A fitted model's guesses for possibly hypothetical materials

Ca2LaVN4 (Pmn21) | ML-DFT-r2SCAN (remark: without LO-TO splitting) | maximum zone-center phonon frequency (no LO-TO splitting) 805 cm^-1
Rb3Ba3NdCu4Cl16 (No. 2) | ML-r2SCAN+rVV10 (remark: without LO-TO splitting) | maximum zone-center phonon frequency (no LO-TO splitting) 276 cm^-1
TlSbSiO5 (P4/nmm) | ML-DFT-PBEsol (remark: without LO-TO splitting) | maximum zone-center phonon frequency (no LO-TO splitting) 989 cm^-1
BaGe(TaO4)2 (No. 12) | ML-DFT-r2SCAN (remark: without LO-TO splitting) | maximum zone-center phonon frequency (no LO-TO splitting) 902 cm^-1
PbZrO3 (No. 87) | ML-DFT-r2SCAN (remark: without LO-TO splitting) | maximum zone-center phonon frequency (no LO-TO splitting) 747 cm^-1
Cs3NbAl6O12 (No. 14) | ML-DFT-PBEsol (remark: without LO-TO splitting) | maximum zone-center phonon frequency (no LO-TO splitting) 948 cm^-1
RbLiTlF5 (Imm2) | ML-DFT-r2SCAN (remark: without LO-TO splitting) | maximum zone-center phonon frequency (no LO-TO splitting) 542 cm^-1
Ra3CdSi2O8 (No. 164) | ML-DFT-r2SCAN (remark: without LO-TO splitting) | maximum zone-center phonon frequency (no LO-TO splitting) 975 cm^-1
NiP2F8 (C2/c) | ML-r2SCAN+U (remark: without LO-TO splitting) | maximum zone-center phonon frequency (no LO-TO splitting) 880 cm^-1
Mn2InLu3S8 (No. 166) | ML-DFT-r2SCAN (remark: without LO-TO splitting) | maximum zone-center phonon frequency (no LO-TO splitting) 338 cm^-1
CaPdF4 (I4/mcm) | ML-r2SCAN+rVV10 (remark: without LO-TO splitting) | maximum zone-center phonon frequency (no LO-TO splitting) 521 cm^-1
RbYCl4 (No. 15) | ML-r2SCAN+rVV10 (remark: without LO-TO splitting) | maximum zone-center phonon frequency (no LO-TO splitting) 291 cm^-1